Calculated results with some random noise added

crystal & space group & system & theory & remark & result \\
\hline
ZrSiO4 & - & +2 state of O-site S with an adjacent O vacancy, zircon-type & approximate HSE06 & - & migration barrier (in all three dimensions) 2.07 eV \\
β-Ga2O3 & - & complex of carbon at an oxygen site and hafnium on the gallium site & approximate HSE06 & the host may rearrange around C_O–Hf_Ga(+2) & energy of the +2/+1 transition above the valence band top 1.86 eV \\
3C-SiC & F-43m & missing carbon atom & approximate HSE06 & - & transition level above valence band (+1/0) 1.94 eV \\
α-Al2O3 & - & Cl occupying one O site immediately neighbouring Y substituting for Al & approximate HSE06 & - & +2/+1 ionization level above the VBM 0 eV \\
α-quartz SiO2 & - & complex of substitutional Hf on the Si site and the Cu_i defect at nearest-neighbour separation & approximate HSE06 & the host may rearrange around Hf_Si–Cu_i(-1); the host may rearrange around Cu_i(-1) & pair binding energy (Hf_Si(0) + Cu_i(-1) → Hf_Si–Cu_i(-1)) 1.09 eV \\
o-HfO2 & Pca21 & nearest-neighbor pair of a Zr atom occupying a Hf site and Ta replacing a Hf atom & approximate HSE06 & some electrons of Ta_Hf–Zr_Hf(-5) may be the host's own; Ta_Hf–Zr_Hf(-5) may not be converged; some electrons of Ta_Hf(-4) may be the host's own & binding energy (positive if they attract) (Ta_Hf(-4) + Zr_Hf(-1) → Ta_Hf–Zr_Hf(-5)) 0.5 eV \\
fluorite CaF2 & - & Ca-site Sn with an adjacent Ca vacancy, q = 0 & approximate r2SCAN & - & migration energy (in all three dimensions) 2.01 eV \\
MgO & - & diffusion of interstitial vanadium, triply positive, unpaired electrons: 2 & approximate DFT-r2SCAN & In r2SCAN a form with the displaced host atom further from the guest, or the host further rearranged, lies up to 0.7 eV below the lowest compact form & migration barrier for 3D percolation 0.61 eV \\
monoclinic ZrO2 & - & Sr in place of one Zr atom beside C replacing an O atom & approximate HSE06 & the host may rearrange around Sr_Zr(0) & binding energy (positive if they attract) (between neutral defects) 4.72 eV \\
rutile SnO2 & P42/mnm & In_Sn-Nb_Sn pair & approximate HSE06 & - & fixed-charge binding energy for In_Sn(0) + Nb_Sn(+1) → In_Sn–Nb_Sn(+1) 0.47 eV \\
HfZrO4 & Pc & 1NN complex of Sr substituting for Hf with Ta occupying one Hf site, an ordered alloy & approximate HSE06 & - & binding energy of the complex formed via Sr_Hf(-2) + Ta_Hf(-1) → Sr_Hf–Ta_Hf(-3) -0.27 eV \\
hexagonal La2O3 & P-3m1 & substitutional Hf on the La site directly beside a single O vacancy & approximate HSE06 & - & thermodynamic +1/-2 level above the valence band 4.9 eV \\
bixbyite In2O3 & - & N occupying one O site and the Si_In substitutional defect on neighbouring sites & approximate HSE06 & - & neutral complex dissociation energy 1.06 eV \\
zinc-blende GaP & - & interstitial H beside an O_P substitution & approximate HSE06 & at or just beyond a band edge in HSE06 & 0/-2 level relative to the VBM 2 eV \\
bixbyite Y2O3 & - & extra H atom between lattice sites with Si on the Y sublattice as its nearest neighbour & approximate HSE06 & - & binding energy, neutral complex from neutral partners 3.48 eV \\
wurtzite AlN & - & Be at an Al site paired with a H interstitial & approximate HSE06 & - & binding energy of the -2 complex -0.27 eV \\